Surrogate-model predictions for real and hypothetical materials (not first-principles results).

When Sr4Al5Cu5Re3Pd (P2/m, #10) is calculated with ML-r²SCAN, the states at the Fermi level is 0.488 per eV per atom.